Estimates from a network trained on simulations (not simulated directly).

[ML-r2SCAN+rVV10] BaSr2PdVO2Fe (P4/nmm): E_coh per atom = 4.88 eV per atom
[ML-r2SCAN+rVV10] 73.4SiO2–17.7Ta2O5–8.9Y2O3 glass (mol%) (remark: a learned potential made the glass): mean cation coordination number = 4.71
[ML-r2SCAN and r2SCAN+rVV10] ZnInAsSe (Cc): optical index n = 3.04
[ML-r2SCAN+rVV10] Ba6Ir2Au (P3m1): Young's modulus = 16.5 GPa